# Estimates from a network trained on simulations for real and hypothetical materials (not simulated directly)

With ML-r²SCAN, we obtain for triclinic AgYMo2O8 (P-1) an electron effective mass of 2.53 electron masses.
With ML-r²SCAN+rVV10, quasi-harmonic to first order, we obtain for cubic Ba2NiThO6 (Fm-3m) a mean linear thermal expansion at 300 K by r2SCAN of 9.2 10⁻⁶/K.
Calculations on CuZn(110) on MoSi-ended Mo3Si(001) (A15 structure) with ML-r²SCAN+rVV10 (remark: this method failed a lab check) yield a work of separation of 3.21 J/m².
Calculations on Fddd InOF(101) on C2/c Bi2Ti4O11(201) with ML-r²SCAN+rVV10 with HSE06 band edges yield a valence offset (film less substrate) of -0.86 eV.